Estimated by a model fitted to DFT

| crystal | symmetry | case | method | migration barrier [eV] |
|---|---|---|---|---|
| SiC | F-43m | Mg migration by the interstitial mechanism, 3C, charge +2 | estimated r2SCAN | 2.55 |
| fluorite-type calcium fluoride | Fm-3m, no. 225 | migration of the arsenic interstitial, q=+1 | estimated HSE06 | 1.15 |
| rutile titanium dioxide | P4₂/mnm, no. 136 | diffusion of the Te(O)-V(O) complex, q=+2 | estimated r2SCAN | 2.12 |
| ZnTe (zinc telluride) | - | migration of the palladium interstitial, q=0 | ML-estimated r2SCAN | 0.34 |
| tetragonal zirconia | P4₂/nmc, no. 137 | migration of the selenium interstitial, q=0 | ML-estimated HSE06 | 1.32 |